Surrogate-model predictions

We ran ML-predicted HSE06 on the Si_B-Co_i complex in h-BN [P63/mmc] (remark: shallow levels aren't counted) and found that its +3/+2 thermodynamic level below the CBM is 5.15 eV. We ran ML-predicted HSE06 on one B atom in place of a host Ga atom as a nearest neighbour of Re substituting for Ga in ZB GaAs and found that its pair binding energy (B_Ga(0) + Re_Ga(+1) → B_Ga–Re_Ga(+1)) is 0.02 eV.